{"compound": "Be2Al5P5S2", "space_group": "Imm2", "method": "an ML model of a calculation of effective masses (r²SCAN on HSE06's structure, without spin-orbit coupling)", "average hole effective mass [mₑ]": 0.64}
{"compound": "Si₀.₇₁₈₇₅Ge₀.₂₅Sn₀.₀₃₁₂₅/Si interface on a (001) Si₀.₅Ge₀.₅ substrate", "method": "ML-HSE06+SOC", "remark": "this method failed a lab check", "valence band discontinuity ΔE_v (positive if higher in Si₀.₇₁₈₇₅Ge₀.₂₅Sn₀.₀₃₁₂₅) [eV]": 0.15}
{"compound": "SiScYOxNy glass (Si:Sc:Y = 50:43:7, O:N = 72:28)", "method": "an ML model of a learned potential", "mass density [g/cm³]": 3.35}
{"compound": "hexagonal RbBaTiTaO₆", "space_group": "P6₃/mmc", "method": "ML-HSE06", "predicted E_gap [eV]": 3.36}
{"compound": "orthorhombic GaNbWO₆", "space_group": "Cmmm", "method": "an ML model of a calculation of effective masses (r²SCAN on HSE06's structure, without spin-orbit coupling)", "average hole effective mass [mₑ]": 3.02}
{"compound": "orthorhombic Eu₂In", "space_group": "Pnma", "method": "ML-r²SCAN", "bulk modulus [GPa]": 26.5}
{"compound": "hexagonal Fe₂OsAl₂", "space_group": "P6̄m2", "method": "ML-r²SCAN", "ω_p [eV]": 3.89}
{"compound": "CsNa(BiF4)2", "space_group": "R-3", "method": "ML-r²SCAN", "valence-band hole effective mass [mₑ]": 6.7}
{"compound": "fcc Pt(100) contact to tetragonal TeO₂(100)", "method": "ML-r²SCAN+rVV10 with HSE06 band edges", "remark": "this method failed a lab check", "electron barrier height [eV]": 2.23}
{"compound": "tetragonal Cs₈AlO₄", "space_group": "I4̄2m", "system": "(110) slab", "method": "ML-r²SCAN", "specific surface energy [J/m²]": 0.06}
{"compound": "Si15BC16", "space_group": "P-4m2", "method": "ML-r²SCAN", "E_f [eV atom⁻¹]": -0.23}
{"compound": "monoclinic KTlCO₃", "space_group": "P2₁/c", "method": "ML-r²SCAN", "low-frequency dielectric constant": 11.9}
{"compound": "MgHfSrOxNy glass (Mg:Hf:Sr = 59:35:6, O:N = 30:70)", "method": "ML-r²SCAN+rVV10", "remark": "a learned potential made the glass", "Young modulus [GPa]": 128}
{"compound": "triclinic Mg₂TaNbS₇", "space_group": "P1", "method": "ML-DD-RSH-CAM with spin-orbit coupling", "predicted E_gap [eV]": 1.30}
{"compound": "orthorhombic Pd₂Pt₅Si₃", "space_group": "Cmc2₁", "method": "ML-r²SCAN", "ω_p [eV]": 3.24}
{"compound": "CeMn2BiSb2S8", "space_group": "P21", "method": "ML-HSE06", "high-frequency dielectric constant": 8.4}
{"compound": "ferroelectric orthorhombic HfO₂(100) on an orthorhombic CuSbS₂(001) substrate", "method": "ML-r²SCAN+rVV10", "remark": "this method failed a lab check", "W_sep [J/m²]": 0.68}
{"compound": "amorphous Hf75Si20Al5 oxide", "method": "ML-r²SCAN+rVV10", "remark": "a learned potential made the glass", "Young modulus [GPa]": 130}
{"compound": "Zn3Co8Au3", "space_group": "I4/mmm", "method": "ML-r²SCAN", "ω_p [eV]": 5.33}
{"compound": "tetragonal KPb₄SmSe₆", "space_group": "I4₁/amd", "system": "(001) slab", "method": "ML-r²SCAN+rVV10", "specific surface energy [J/m²]": 0.34}
{"compound": "amorphous Zr75Pd25 oxide", "method": "ML-r²SCAN+rVV10", "remark": "a learned potential made the glass", "mass density [g/cm³]": 5.69}
{"compound": "Ag2ZnSiTe4", "space_group": "Pc", "system": "(011) surface", "method": "ML-r²SCAN", "specific surface energy [J/m²]": 0.21}
{"compound": "hexagonal Al (aluminum)", "space_group": "P6₃/mmc", "system": "Ga at infinite dilution", "method": "ML-r²SCAN", "enthalpy of dissolution of the solute from its elemental form [eV]": 0.36}
{"compound": "Fm-3m LaTe(100) on I4/mmm Ca4Sb2O(001)", "method": "ML-r²SCAN+rVV10", "remark": "this method failed a lab check", "W_sep [J/m²]": 0.71}